These calculated values have been blurred a little, so none is exact

Calculations on the complex formed by a substitutional C impurity at the Si site and an O interstitial (C_{Si}–O_{i}) in beta-Si3N4 with approximate HSE (remark: C_Si–O_i(-4) can rearrange into a lower defect; some electrons of C_Si–O_i(-4) may be the host's own; C_Si–O_i(-4) may not be converged; some electrons of C_Si–O_i(-6) may be the host's own; C_Si–O_i(-6) may not be converged; C_Si–O_i can rearrange into a lower defect) yield a (4−/6−) CTL below the CBM of 0.52 eV. Calculations on the complex formed by a substitutional As impurity at the Si site and a substitutional C impurity at the Si site (AsSi–CSi) in zinc blende Si0.5Ge0.5 (ordered alloy) with approximate HSE (remark: As_Si–C_Si(+1) can rearrange into a lower defect; C_Si(0) can rearrange into a lower defect) yield an association energy (energy released on pairing) for As_{Si}⁺ + C_{Si}⁰ ⇌ (As_{Si}–C_{Si})⁺ of 0.11 eV. Calculations on F on O's site next to interstitial H in wurtzite ZnO (P63mc) with approximate HSE yield an association energy (energy released on pairing) for F_{O}⁺ + H_{i}⁺ + 2 e⁻ ⇌ (F_{O}–H_{i})⁰ of -0.64 eV. Calculations on Au migration by the interstitial mechanism in GaAs (F-43m) (zinc-blende, charge +1) with approximate HSE yield an Em (3D) of 0.07 eV.